Estimates, from a fitted model

# ML-estimated total thermal conductivity [W/(m K)]; ML-estimated highest phonon frequency [cm^-1]
Ti₃Si₂Te₆ | 1.35 459
K₂Ti₃Cu₇Se₁₀ | 1.25 332
Lu₃Ga₅S₁₂ | 2.13 400
beryllium tungstate | 7.8 1017
Zn₃In₂O₆ | 14.1 614
Ba₅Al₂P₆ | 1.17 415
praseodymium(III) hydride | 4.58 1445
Eu2NiMnSe6 | 1.13 245
MgSnP₂ | 7.8 370
CrGaS₂ | 3.31 389
Dy₂Pb₂O₇ | 1.63 672
Mn₀.₁₈Cd₀.₈₂Te | 1.75 187
MgCoAl₅ (P4/mmm, No. 123) | 41.2 393
Cu₃NbS₃.₇₈Se₀.₂₂ | 3.43 433
In₃SbSe₃ | 1.16 219
BaDyLaRuS₆ | 0.89 391
AgTl₂Se₃I | 0.276 209
Te0.92Ir0.08 | 1.08 174
BaZn₅As₄ | 1.45 219
LaSb₀.₈Os₀.₂Se₂O | 1.11 495
ZrMgSb | 14.3 277
Nd₀.₀₃Ce₀.₉₇N | 10.8 393
TlBiO₂ (R3̄m, No. 166) | 1.77 491
Pb0.79Sn0.21S (Pnma) | 0.59 244